Surrogate-model predictions

At the surrogate r²SCAN+rVV10 level, a film of Si3Ge(112) (P-4m2) [diamond structure (110)] on RuSb2(110) (Pnnm) shows a work of separation of 1.58 J/m².
At the surrogate r²SCAN+rVV10 level, a film of TaO2(110) (P42/mnm) on PtF4(010) (Fdd2) (remark: this method failed a lab check: work of separation) shows a work of separation of 3.36 J/m².
According to surrogate r²SCAN+rVV10, a film of TiSi2(001) (Cmcm) on GaAs(110) (F-43m) (remark: this method failed a lab check: work of separation) has a work of separation of 1.09 J/m².
According to surrogate r²SCAN+rVV10, a film of Sb2S3(100) (Pnma) on SrMoO4(001) (I41/a) has a work of separation of 0.26 J/m².